Rough figures, taken from calculations and perturbed at random.

Estimated relative energy of the most stable configuration found at 5.08 Å separation (q = -1, closest pair set to zero) for Cl on S's site next to Ti on Mo's site in 2H-MoS2 (P63/mmc) (approximate r2SCAN): about 0.53 eV.
Our approximate r2SCAN estimate of the relative energy of the most stable configuration found at 4.5 Å separation (q = -4, closest pair set to zero) for Be on Ga's site next to a vacancy of Ga in wurtzite GaN (P63mc) (remark: Be_Ga–v_Ga(-4) may not be converged; Be_Ga–v_Ga can rearrange into a lower defect) is about -0.5 eV.
Note that the approximate r2SCAN relative energy of the most stable configuration found at 4.16 Å separation (q = +3, closest pair set to zero) for Ge on Al's site next to a vacancy of O in alpha-Al2O3 (R-3c) (remark: Ge_Al–v_O can rearrange into a lower defect) is -0.02 eV.
For B on Si's site next to P on Si's site in zinc-blende SiGe (F-43m, an ordered alloy) (remark: B_Si–P_Si(0) can rearrange into a lower defect), we find the approximate r2SCAN relative energy of the most stable configuration found at 5.55 Å separation (q = 0, closest pair set to zero) to be about 0.1 eV.
For a system consisting of Si on B's site next to a vacancy of B in BN (F-43m), the approximate r2SCAN relative energy of the most stable configuration found at 3.61 Å separation (q = -2, closest pair set to zero) is 0.80 eV.
We report the approximate r2SCAN relative energy of the most stable configuration found at 5.23 Å separation (q = +2, closest pair set to zero) for a defect pair of Hf replacing Y and F replacing O in cubic Y₂O₃ as about -0.1 eV.
